Estimated by a model fitted to DFT

monoclinic hafnium dioxide, Si-Fe pair (Si(Hf)–Fe(Hf)) by ML-predicted HSE → binding energy (positive if bound) for Fermi level at the host's own trapped hole's level 0.17 eV